# Surrogate-model predictions for possibly hypothetical materials

With ML-r2SCAN+rVV10, we obtain for a-Ta14.95Ti7.79Si7.48Ba0.93O68.85 (remark: a learned potential made the glass) a Young's modulus of 84 GPa.